Estimated by a model fitted to DFT

| Crystal | Symmetry | System | Method | Remark | Result |
|---|---|---|---|---|---|
| monoclinic HfO₂ | - | boron diffusing interstitially, q = -1 | ML-estimated r2SCAN | - | migration barrier 1.81 eV |
| tetragonal SrTiO3 | I4/mcm | Y on Sr's site next to interstitial Mn | estimated HSE06 | - | pair binding energy for neutral defects (positive means attraction) 0.04 eV |
| diamond-cubic Ge | Fd-3m | Cl on Ge's site next to interstitial Cu | ML-predicted HSE06 | shallow levels aren't counted | donor level (0/+1) above Ev 0.4 eV |
| 2H-MoS₂ | - | zirconium-fluorine pair (Zr(Mo)–F(S)) | ML-predicted HSE06 | - | pair binding energy for neutral defects (positive means attraction) 2.12 eV |
| monoclinic ZrO₂ | P2₁/c | niobium-niobium pair (Nb(Zr)–Nb(Zr)) | ML-HSE06 | shallow levels aren't counted | double acceptor level (-2/-1) above Ev 4.68 eV |
| quartz-type GeO₂ | - | yttrium-titanium pair (Y(Ge)–Ti(Ge)) | surrogate HSE06 | shallow levels aren't counted | acceptor ionization energy (-1/0) 2.07 eV |
| 4H-SiC | P6₃mc | fluorine-copper pair (Fᵢ–Cuᵢ) | ML-HSE06 | shallow levels aren't counted | transition level (-2/0) above Ev 3.13 eV |
| wurtzite BeO | P63mc | Ti on Be's site next to Zn on Be's site | ML-predicted HSE06 | shallow levels aren't counted | double donor level (+1/+2) above Ev 3.92 eV |
| bixbyite In₂O₃ | Ia3̄ | beryllium-silicon pair (Beᵢ–Si(In)) | estimated HSE06 | - | pair binding energy for (Si(In)–Beᵢ)⁺³ formed from Si(In)⁺¹ + Beᵢ⁺² (positive means attraction) 0.13 eV |
| diamond cubic Si | - | vanadium at an interstitial site paired with aluminum at a substitutional site | ML-predicted HSE06 | - | pair binding energy for (Al(Si)–vanadiumᵢ)⁺¹ formed from Al(Si)⁻¹ + vanadiumᵢ⁺² (positive means attraction) 1.17 eV |
| α-quartz SiO₂ | P3₂21 | vacancy-strontium pair (Va(O)–Sr(Si)) | ML-predicted HSE06 | shallow levels aren't counted | acceptor ionization energy (-1/0) 4.75 eV |
| 2H-AlN | - | hydrogen-gallium pair (Hᵢ–Ga(Al)) | ML-estimated HSE06 | - | pair binding energy for Fermi level in the middle of the gap (positive means attraction) 0.16 eV |
| theta-Al2O3 | C2/m | As on Al's site next to a vacancy of Al | estimated HSE06 | shallow levels aren't counted | donor ionization energy (0/+1) 5.68 eV |
| BN | P63/mmc | Cl migration by the vacancy mechanism, hexagonal, on N's site, paired with a vacancy of N, charge +3 | ML-predicted r2SCAN | - | migration barrier 5.17 eV |
| HfZrO4 | Pc | Be on Hf's site next to a vacancy of Hf, an ordered alloy | surrogate HSE06 | shallow levels aren't counted | transition level (-6/-4) above Ev 2.43 eV |
| Si2N2O | Cmc21 | C on O's site next to Zn on Si's site | estimated HSE06 | - | pair binding energy for (C(O)–Zn(Si))⁰ formed from C(O)⁰ + Zn(Si)⁰ (positive means attraction) 2.56 eV |